Surrogate-model predictions

P42/nmc ZrO2(001) on I41/a BaMoO4(001) by surrogate r2SCAN+rVV10 => work per unit area to separate the interface into two free surfaces 1 J/m²
I4/mmm OsAl2(001) on Pa-3 MgTe2(100) by surrogate r2SCAN+rVV10 => work per unit area to separate the interface into two free surfaces 1.3 J/m²
tetragonal Ba2HfS4(001) grown on orthorhombic Sr2SnS4(010) by surrogate r2SCAN+rVV10 => work per unit area to separate the interface into two free surfaces 0.5 J/m²
cubic ScAl3(110) grown on orthorhombic Co2Si(001) by surrogate r2SCAN+rVV10 => work per unit area to separate the interface into two free surfaces 3.4 J/m²
cubic NbC(100) grown on orthorhombic AuSn4(010) by surrogate r2SCAN+rVV10 => work per unit area to separate the interface into two free surfaces 1.2 J/m²
tetragonal ZrH2(101) grown on orthorhombic Cu3Sn(100) by surrogate r2SCAN+rVV10 => work per unit area to separate the interface into two free surfaces 1.9 J/m²
Mo(110) on Y2Si2O7(111) (thortveitite structure) by surrogate r2SCAN+rVV10 (remark: this method failed a lab check: a work of adhesion's change between two substrates) => reversible work per unit area to separate the interface into two free surfaces 1.2 J/m²
I4/mmm Pt2Si(100) on Im-3 IrP3(110) by surrogate r2SCAN+rVV10 (remark: this method failed a lab check: work of separation) => work per unit area to separate the interface into two free surfaces 2.3 J/m²
orthorhombic Co2Si(100) grown on cubic Ca(100) by surrogate r2SCAN+rVV10 => work per unit area to separate the interface into two free surfaces 2.7 J/m²
hexagonal Zr5Al3C(10-10) grown on cubic ZnSe(110) by surrogate r2SCAN+rVV10 (remark: this method failed a lab check: work of separation) => work per unit area to separate the interface into two free surfaces 1.6 J/m²
cubic TiC(100) grown on tetragonal ZnSnSb2(110) by surrogate r2SCAN+rVV10 (remark: this method failed a lab check: work of separation) => work per unit area to separate the interface into two free surfaces 1.1 J/m²
cubic K2S(110) grown on cubic ZnAl2S4(110) by surrogate r2SCAN+rVV10 => work per unit area to separate the interface into two free surfaces 0.6 J/m²
Pm-3m YAg(100) on Fm-3m Pb(110) by surrogate r2SCAN+rVV10 => work per unit area to separate the interface into two free surfaces 2.2 J/m²
hexagonal WC(11-20) grown on tetragonal CuAl2(101) by surrogate r2SCAN+rVV10 => work per unit area to separate the interface into two free surfaces 3.6 J/m²
Au(001)/Sc-terminated ScB2(11−21) interface by surrogate r2SCAN+rVV10 (remark: this method has passed no lab check, and failed one on pairs that react) => reversible work per unit area to separate the interface into two free surfaces 2.7 J/m²
cubic SrCl2(110) grown on monoclinic Ba3As14(010) by surrogate r2SCAN+rVV10 => work per unit area to separate the interface into two free surfaces 0.4 J/m²
cubic YPd3(111) grown on cubic Ti3AlN(100) by surrogate r2SCAN+rVV10 => work per unit area to separate the interface into two free surfaces 3.1 J/m²
cubic LiTl(110) grown on cubic SrTiO3(110) by surrogate r2SCAN+rVV10 (remark: this method failed a lab check: work of separation) => work per unit area to separate the interface into two free surfaces 1 J/m²
TiSi2(010) (Cmcm) grown on cubic Pd(110) by surrogate r2SCAN+rVV10 => work per unit area to separate the interface into two free surfaces 4.4 J/m²